Machine-learning estimates, not calculations

cubic Laves phase ScNi2(111)/tetragonal MoO2(100) interface by ML-estimated r2SCAN+rVV10 => ideal work of separation 3.1 J m⁻²
Pb(111) on LaAlO3(11−20) (rhombohedral perovskite structure) by ML-estimated r2SCAN+rVV10 (remark: this method failed a lab check: a work of adhesion's change between two substrates) => ideal work of separation 0.5 J m⁻²
tetragonal HfH2(101)/orthorhombic Rb2PtS2(011) interface by ML-estimated r2SCAN+rVV10 (remark: this method failed a lab check: work of separation) => ideal work of separation 0.5 J m⁻²
tetragonal Zr2Ni(211)/orthorhombic BaH2(001) interface by ML-estimated r2SCAN+rVV10 (remark: this method failed a lab check: work of separation) => ideal work of separation 1.5 J m⁻²
Zn(0001)/ζ-Fe2N-type V2C(110) interface by ML-estimated r2SCAN+rVV10 (remark: this method has passed no lab check, and failed one on pairs that react) => ideal work of separation 3.1 J m⁻²
β-Ta2N(0001)/pyrite-type RuTe2(111) interface by ML-estimated r2SCAN+rVV10 (remark: this method failed a lab check: work of separation) => ideal work of separation 3.4 J m⁻²
cubic ThN(111)/tetragonal FePt(001) interface by ML-estimated r2SCAN+rVV10 => ideal work of separation 4.3 J m⁻²
cuprite Cu2O(111)/spinel ZnRh2O4(111) interface by ML-estimated r2SCAN+rVV10 => ideal work of separation 1.7 J m⁻²
Sn(100)/B-terminated aluminium diboride-type MgB2(10−14) interface by ML-estimated r2SCAN+rVV10 (remark: this method has passed no lab check, and failed one on pairs that react) => ideal work of separation 1.3 J m⁻²
R-3c Zr3O(10-11) on P63/mmc Ti(10-10) by ML-estimated r2SCAN+rVV10 => ideal work of separation 3.7 J m⁻²
cubic RuGe(100)/TiO2(100) (P42/mnm) interface by ML-estimated r2SCAN+rVV10 => ideal work of separation 0.7 J m⁻²
orthorhombic ScSi(111)/cubic Sc3InN(100) interface by ML-estimated r2SCAN+rVV10 => ideal work of separation 2.3 J m⁻²